compound & space group & method & dip reflectivity R_dip [%] \\
\hline
PtPd2MgO6 & Amm2 & ML-r2SCAN & 32.5 \\
TiIrMg2 & P6_3/mmc & ML-r2SCAN & 44.3 \\